Surrogate-model predictions

Within ML-HSE06, Mo substituting for Hf directly beside a single H interstitial in HfO2 (Pca21) is found to have an association energy for Mo_Hf(-3) + H_i(-1) → Mo_Hf–H_i(-4) of 0.1 eV.
The Mn_Ga-Ti_Ga complex in wurtzite GaN was studied in ML-HSE06, where its fixed-charge binding energy (q = 0) equals 0.66 eV.
Within estimated HSE06, Ta on Ga's site next to interstitial Cu in CuAu-I ordered InGaAs2 (an ordered alloy) (remark: shallow levels aren't counted) is found to have an energy of the +2/+1 transition above the valence band top of 0.23 eV.
A complex of an iron atom at an interstitial site and an extra, interstitial potassium atom in silicon was studied in surrogate HSE06, where its Fermi-level-dependent binding energy at the valence band's top equals -0.2 eV.
The Cl_i-Co_i complex in wurtzite BeO (P63mc) was studied in ML-predicted HSE06, where its charge-neutral pair binding energy equals 3.25 eV.
Be on Ge's site next to N on O's site in rutile GeO2 was studied in surrogate HSE06 (remark: shallow levels aren't counted), where its -2/-3 ionization level above the VBM equals 3.59 eV.
The -2 state of C_i in ZrO2 (P42/nmc) (tetragonal) was studied in surrogate r2SCAN, where its migration barrier equals 1.52 eV.
The As_N-P_N pair in wurtzite AlN was studied in estimated HSE06, where its binding energy with the Fermi level at mid-gap equals 0 eV.
Within ML-predicted HSE06, the Sn-on-Mg substitution immediately neighbouring Zr at a site normally held by Mg in MgO (Fm-3m) (remark: shallow levels aren't counted) is found to have a ε(0/-1) above the valence band maximum of 6.17 eV.
Within ML-estimated HSE06, the Al_Mo-B_Mo pair in 2H-MoS2 (P63/mmc) is found to have a binding energy when E_F lies at mid-gap of 0.17 eV.
Substitutional In on the Ti sublattice next to a Nb atom occupying a Ti site in rutile (TiO2) was studied in ML-predicted HSE06 (remark: shallow levels aren't counted), where its (+1/0) level measured from the valence band maximum equals 0.3 eV.
Within ML-predicted HSE06, the nearest-neighbour configuration of the Li_In substitutional defect and the B_In substitutional defect in zinc-blende InP is found to have a binding energy for B_In(0) + Li_In(0) → B_In–Li_In(0) of 0.23 eV.
Within ML-HSE06, a nearest-neighbor pair of an extra, interstitial Hf atom and a La atom occupying a Hf site in HfZrO4 (Pc) (an ordered alloy) is found to have a fixed-charge binding energy for La_Hf(-1) + Hf_i(-2) → La_Hf–Hf_i(-3) of 0.28 eV.
Cu migration by the interstitial mechanism in SnO (P4/nmm) (tetragonal, charge +2) was studied in ML-estimated r2SCAN, where its kinetic barrier to long-range diffusion equals 0.68 eV.
Within surrogate HSE06, one Br atom in place of a host Si atom paired with one Ge atom in place of a host Si atom at nearest-neighbour distance in beta-SiC is found to have a binding energy (attraction positive) for Br_Si(+2) + Ge_Si(0) → Br_Si–Ge_Si(+2) of -0.01 eV.
Nb in interstitial configuration in charge state -1 in SiGe, ordered as zinc blende (the real alloy is random) was studied in estimated HSE06, where its migration energy equals 1.93 eV.
Ge(i)^0 in bulk 2H-WS2 was studied in surrogate r2SCAN, where its migration barrier equals 1.01 eV.
O atom at an interstitial site in charge state +2 in C (Fd-3m) (diamond-cubic) was studied in estimated r2SCAN, where its kinetic barrier to long-range diffusion equals 3.98 eV.
The Se_O-Si_Y complex in cubic Y2O3 (Ia-3) was studied in ML-HSE06, where its binding energy associated with Se_O(-1) + Si_Y(-2) → Se_O–Si_Y(-3) equals 1.31 eV.
The Nb_Si-Be_i complex in quartz (SiO2) (P3221) was studied in ML-estimated HSE06, where its complex binding energy, Nb_Si(+1) + Be_i(0) → Nb_Si–Be_i(+1) equals 3.05 eV.
The -3 state of N atom at an interstitial site in Y3Al5O12 (Ia-3d) (garnet) was studied in estimated HSE06, where its energy barrier for diffusion (excluding formation) equals 1.47 eV.
Within estimated r2SCAN, interstitial Se atoms with charge -2 in BN (hexagonal) is found to have a kinetic barrier to long-range diffusion of 0.62 eV.
A Sn_Al substitution beside Sc substituting for Al in α-Al2O3 was studied in ML-estimated HSE06 (remark: shallow levels aren't counted), where its transition level above valence band (-2/-3) equals 7.88 eV.
Within estimated HSE06, substitutional Ti on the Cd sublattice paired with a Be interstitial in zinc-blende CdTe is found to have a Fermi-level-dependent binding energy at the valence band's top of -1.28 eV.